We used a machine-learned model to estimate what the named method would give for every value below; these are not calculations or measurements. Some random noise has been added.

The ML-estimated HSE06 functional places the neutral complex binding energy for the Cr_La substitutional defect directly beside an extra vanadium atom between lattice sites in rhombohedral LaAlO3 at 6.01 eV.
This section concerns the N3SeV cluster in Ge (remark: all defects neutral), whose cumulative binding energy in ML-estimated HSE06 is 7.8 eV.
For the defect in Si made by adding interstitial W to a cluster of one Be substituted next to a vacancy, the ML-estimated HSE06 interstitial binding energy (relative to the existing neutral cluster and a distant neutral interstitial, positive if bound) is about 3.1 eV.
The relaxed work of separation for the Mg(0001)/calcium hexaboride-type LaB6(111) boundary decorated with S at 7.6 atoms per nm² (remark: this method has passed no lab check, and failed one on pairs that react), according to ML-estimated r2SCAN+rVV10, is 0.34 J/m².
In ML-estimated HSE06, the neutral-pair binding energy associated with C at a site normally held by Si adjacent to Nb on the Si sublattice in Si (Fd-3m) is 1.44 eV.
With the ML-estimated r2SCAN functional, the work of separation for W(110) bonded to SiO2(111) (α-cristobalite structure) with P at a coverage of 0.40 ML in between (remark: not checked against measurements) works out to 0.2 J/m2.
For the Sn monovacancy and a single H atom replacing O on neighbouring sites in SnO (remark: all defects neutral), the binding energy expected from ML-estimated HSE06 is 0.9 eV.
The ML-estimated r2SCAN value of the segregation energy (energy change on moving the dopant from inside the semiconductor to its most stable interface site) for one Li atom in an interstitial position where IrSn meets Ge(001) (remark: an idealized interface) is about -0.7 eV.
The ML-estimated HSE06 number for the binding energy (energy released when two neutral defects form a neutral pair) of a defect pair in monolayer MoTe2 with one Pt atom adsorbed on the sheet next to substitutional Be on the Te site is 1.9 eV.
ML-estimated HSE06 | an interstitial Cu atom attached to the Al3V complex in silicon (remark: all defects neutral) | interstitial trapping energy | 2.31 eV
Here the trap binding energy (last interstitial only, all species neutral, positive if trapped) for an interstitial Li atom added to a cluster of four C substituted next to a vacancy in germanium is given by ML-estimated HSE06 as 2.56 eV.
For reference, the ML-estimated HSE06 pair binding strength (energy by which the neutral pair lies below its separate neutral constituents) for a complex of the Ti_i defect and substitutional Ca on the Zr site at nearest-neighbour separation in Hf0.5Zr0.5O2 in hafnia's polar orthorhombic form, with Hf and Zr in alternate (001) planes is about 6.6 eV.
Note that the ML-estimated HSE06 pair binding energy (energy of the isolated neutral defects minus that of the neutral pair) for the B interstitial next to a single Ga atom replacing Ce in fluorite CeO2 is 3.01 eV.
Going by ML-estimated r2SCAN, the segregation energy per atom (most stable interface position minus a position inside the semiconductor) for one Ni atom in an interstitial position at the Ge(001) face beneath a layer of TiCu (remark: an idealized interface) should be about -2.7 eV.
The ML-estimated r2SCAN separation energy per unit area (after relaxation, impurity kept on the side that minimizes the energy) for W(110)/LaPO4(010) (monazite structure) with a sheet density of 1.2e15 O atoms per cm² between film and substrate (remark: not checked against measurements) is about 0.47 J/m2.
In this work, the relaxed work of separation (cost per unit area of detaching the film, with the impurity on the more favourable face) for Al(001) on corundum-type Al2O3(0001) with 12.3 atoms/nm² of S trapped beneath the film (remark: not checked against measurements) at the ML-estimated r2SCAN level is 1.1 J/m².
System: the Sc_Ge substitutional defect adjacent to the V_Ge defect in SiGe (F-43m) (remark: all defects neutral); functional: ML-estimated HSE06; pairwise binding energy: 2.9 eV.
In the ML-estimated r2SCAN description of Zn on the Si sublattice at an interface site in the amorphous Y0.9Hf0.1O1.55/SiGe3(001) stack (remark: an idealized interface; a learned potential made the glass), the dopant segregation energy is -0.81 eV.
